Estimates, from a fitted model

For each compound: ML-estimated fundamental gap [eV]; ML-estimated room-temperature thermal conductivity [W/m·K]; ML-estimated volume per atom [Å^3]
NaSb3O8 = 3.66 11.7 11.50
Sr6Ga2SnSe11 = 2.16 0.62 27.6
Y4Al2Te9 = 1.12 0.98 32.1
Tm2V2CdH6O12 = 3.26 1.74 10.81
Mg3Sn0.4Bi2.6Se8 = 0.86 0.69 25.6
Ta2.4Br0.6Fe0.9S6 = 0.76 1.82 20.4
GeS0.34Se0.66 (Pnma) = 1.31 1.46 22.0
GaSb0.99P0.01 = 0.68 19.1 28.4
Ag2S5Si2 = 3.01 0.75 21.5
MnGe4Sb6S14 = 1.55 0.91 24.0
NiC2S1.84O0.16N2 = 2.48 5.0 16.06
Ba2PbS4 = 1.83 0.77 28.9
Na0.85Ag0.15O3 = 2.16 1.85 13.83
ErHS = 2.58 4.67 14.94
Sn3Er2Te6 = 0.35 0.77 31.6
CsLaSnSe4 = 2.21 0.65 33.9
KCl0.46Br0.54 = 7.52 3.33 33.5
Ca3Ga2N4 = 2.90 4.69 13.91
In3ScO6 = 3.51 9.8 12.59
RuF2O (Immm, #71) = 1.24 6.4 12.15
AlSb2AsO8 = 4.04 3.65 13.29
La3SnCuS7 = 2.31 0.95 23.3
Ba2ScTaS6 (Fm-3m, #225) = 1.44 1.19 23.8
SnS0.25O0.75 = 1.04 2.81 20.0